Formula & Space group & Functional & Predicted VBM–CBM gap [eV] \\
\hline
rhombohedral AuSr₂As & R3̄m, No. 166 & ML-HSE06 & 1.08 \\
orthorhombic HfCsF₅ & Pmn2₁, No. 31 & ML-HSE06 & 9.03 \\
hexagonal Ca₆K₁₁Sb₂F₃₃ & P6₃/mmc, No. 194 & ML-HSE06 & 6.29 \\
cubic cesium cadmium bromide (CsCdBr₃) & Pm3̄m, No. 221 & ML-DD-RSH-CAM with spin-orbit coupling & 3.16 \\
Sr2Be2Zn5As2P12 & P3m1 & ML-DD-RSH-CAM with spin-orbit coupling & 0.99 \\
hexagonal Cr₃InSe₃ & P6₃/m, No. 176 & ML-HSE06 & 1.28 \\
monoclinic CeNaLiS₃ & P2₁/m, No. 11 & ML-HSE06 & 2.11 \\
Cs2HgSnS4 & Fddd & ML-HSE06 & 3.01 \\